All values below are estimates from a machine-learned model of what the named method would give, not calculations or measurements. Some random noise has been added.

We report the surrogate r2SCAN dopant segregation energy (best interface site relative to the semiconductor interior, negative if the interface is preferred) for Te on a host lattice site at the boundary between Si(001) and a film of Zr5Pb3 (relaxed from COD 1522609) (remark: an idealized interface) as -2.2 eV.
What does surrogate r2SCAN give for the segregation energy per dopant atom of an extra Fe atom between lattice sites at the VGe2 (CrSi2 type)/SiGe(110) interface (remark: an idealized interface)? -2.09 eV.
If you need the segregation energy (dopant energy at the best interface site minus that inside the semiconductor) for the Mg_Si substitutional defect at the buried interface of Ga-covered Si(110) (remark: an idealized interface), surrogate r2SCAN gives -1.67 eV.
Surrogate r2SCAN | the In-on-Si substitution at the plane of contact between Pd2As and Si(001) (remark: an idealized interface) | dopant segregation energy (positive if the dopant prefers the semiconductor interior to every interface site) | -1.4 eV
For an interface between amorphous Ta0.7La0.3O2.2 and Si(001) containing a single Zn atom replacing Si (remark: an idealized interface; a learned potential made the glass), the surrogate r2SCAN segregation energy (minimum dopant energy over interface sites minus its energy within the semiconductor) is 0.35 eV.
In surrogate r2SCAN, the segregation energy (best interface site versus semiconductor bulk, negative values favour pile-up) associated with Te on a host lattice site placed at the IrSn2 (relaxed from COD 9009019)-on-Si(110) interface (remark: an idealized interface) is -1.8 eV.
For B at a site normally held by Si sitting between the Zn film and the Si(001) surface (remark: an idealized interface), the bulk-to-interface segregation energy expected from surrogate r2SCAN is -0.80 eV.
Question: For the Mn interstitial where Be meets SiGe(001) (remark: an idealized interface), what is the bulk-to-interface transfer energy (dopant energy at the best interface site minus that in the semiconductor) in surrogate r2SCAN? Answer: -2.72 eV.
The surrogate r2SCAN dopant segregation energy (positive if the dopant prefers the semiconductor interior to every interface site) for Se on a host lattice site located at the Si(110)/YZn boundary (remark: an idealized interface) is -3.40 eV.
Q: What is the surrogate r2SCAN interface segregation energy for Ru at an interstitial site in the interfacial region of WSi2 (MoSi2 type)/SiGe(110) (remark: an idealized interface)? A: about -1.7 eV.
The value we adopt for the surrogate r2SCAN segregation energy (final minus initial energy as the dopant leaves the semiconductor interior for the best interface site) of C substituting for Si at the interface of Si(001) with an overlayer of TiNi2Ga (remark: an idealized interface) is -1.04 eV.
This section concerns the CaSi (CrB type)/Ge(001) heterointerface hosting a single Cr interstitial (remark: an idealized interface), whose bulk-to-interface transfer energy (dopant energy at the best interface site minus that in the semiconductor) in surrogate r2SCAN is -1.6 eV.
For the Ru interstitial in the interfacial region of W/Si(110) (remark: an idealized interface), we find the surrogate r2SCAN best-site segregation energy (interface minus semiconductor interior) to be -1.75 eV.
